README: all listed values are machine-learned estimates of what the stated method would give and should not be cited as calculations or measurements. Some random noise has been added.

In this work, the complex binding energy for neutral pair from neutral constituents (energy released on pairing) for a Si–Co defect pair (Si_{O}–Co_{i}) in monoclinic HfO2 (P2_1/c) at the estimated HSE06 hybrid DFT level is 2.9 eV.
Property: association energy for neutral defects (positive means attraction); system: B at an interstitial site neighboring vanadium at an interstitial site in GaAs; estimated HSE06 hybrid DFT value: 2.1 eV.
For a complex of the Cr interstitial and a Zr interstitial (Crᵢ–Zrᵢ) in HZO (HfZrO₄) (Pc, No. 7, modeled as an ordered alloy), the binding energy (positive if they attract) (between neutral defects) expected from estimated HSE06 hybrid DFT is about 0.77 eV.
With the estimated HSE06 hybrid DFT functional, the binding energy (positive if they attract) (between neutral defects) for a vacancy of As next to Sr on In's site in CuAu-I ordered InGaAs2 (P-4m2, an ordered alloy) works out to 2.05 eV.
At the estimated HSE06 hybrid DFT level, the binding energy (positive if they attract) (between neutral defects) for the hydrogen interstitial neighboring a nitrogen atom occupying an oxygen lattice site (H$_{i}$–N$_{O}$) in cubic In$_2$O$_3$ is about 2.9 eV.
As for a Na–P defect pair (Na_Si–P_Si) in alpha-quartz silicon dioxide, the Eb (neutral pair from neutral constituents, energy cost of separating the pair) with estimated HSE06 hybrid DFT comes out at about 6.74 eV.
The predicted E_bind (neutral defects, energy released on pairing) for a tungsten–palladium defect pair (W_{Hf}–Pd_{Zr}) in hafnium zirconium oxide HfZrO4 (Pc, monoclinic, alloy in an ordered configuration), using estimated HSE06 hybrid DFT, is 1.9 eV.
We report the estimated HSE06 hybrid DFT E_bind for neutral pair from neutral constituents (positive if bound) for the Pd_La–Na_La pair in hexagonal La2O3 as about -0.83 eV.
For a substitutional barium impurity at the tin site paired with a scandium interstitial defect in tetragonal tin monoxide, the estimated HSE06 hybrid DFT binding energy (positive if they attract) (between neutral defects) is 1.0 eV.
The E_bind for neutral pair from neutral constituents (isolated defects minus complex) obtained with estimated HSE06 hybrid DFT for a B–Sb defect pair (B_{i}–Sb_{As}) in cubic BAs is 0.4 eV.
At the estimated HSE06 hybrid DFT level, the association energy for neutral pair from neutral constituents (> 0 is attractive) for a pair made of nitrogen on the oxygen site and an interstitial nickel atom (N_O–Niᵢ) in anatase (titanium dioxide) is 3.2 eV.
The estimated HSE06 hybrid DFT functional places the association energy (positive if bound) for neutral pair from neutral constituents for a C–N defect pair (C$_\text{O}$–N$_\text{i}$) in cubic scandia at 4.82 eV.
For the binding energy for neutral pair from neutral constituents (> 0 is attractive) of the In$_\text{Ti}$-P$_\text{O}$ complex in anatase titania (I4$_1$/amd, No. 141), estimated HSE06 hybrid DFT yields 1.4 eV.
In this work, the E_b (neutral pair from neutral constituents, energy cost of separating the pair) for Be on C's site next to interstitial Pd in C (Fd-3m) at the estimated HSE06 hybrid DFT level is 8.9 eV.
We consider a defect pair of a vacant silicon site and an interstitial sodium atom in beta-silicon nitride, for which the estimated HSE06 hybrid DFT complex binding energy for neutral defects (energy released on pairing) is about 5.94 eV.
At the estimated HSE06 hybrid DFT level, the binding energy (positive if they attract) (between neutral defects) for Bi on S's site next to Ge on Mo's site in 2H-MoS2 (P63/mmc) is 0.6 eV.
Applied to titanium substituting for silicon adjacent to a copper interstitial defect in zinc-blende SiC, estimated HSE06 hybrid DFT gives the complex binding energy (positive if bound) for neutral defects as 1.2 eV.
